Estimates, from a fitted model

Columns: ML-estimated Debye temperature [K]; ML-estimated formation energy [eV per atom]; ML-estimated thermal conductivity [W/(m K)]
Ca0.48Sr0.52Pd3P: 225 -0.85 15
CuAsO$_5$: 293 -0.83 4.5
Au$_{0.2}$Pd$_{0.8}$Te$_2$: 205 -0.26 13
Rh$_2$Sn$_5$: 282 -0.40 6.1
Ba$_3$N$_{0.94}$O$_{0.04}$Bi$_{0.85}$Sb$_{0.15}$: 153 -1.02 0.8
Pd$_3$Rh$_4$Si$_4$: 347 -0.74 13
LaNi$_2$Pt$_2$: 255 -0.60 25
SrGa$_{0.5}$Al$_{0.5}$Ge: 281 -0.56 12
MnSiAg: 317 -0.08 6.4
Ti$_2$CoO (P6$_3$/mmc): 471 -1.50 24
ScVSi: 457 -0.70 12
CeSnPd$_2$: 197 -0.87 7.8
BaMn1.4Zn0.6Bi2: 164 -0.49 1.4
Rb$_2$CuH$_4$: 191 -0.18 1.5
Co2O: 363 -0.69 19
MoTe1.5Se0.5: 219 -0.42 12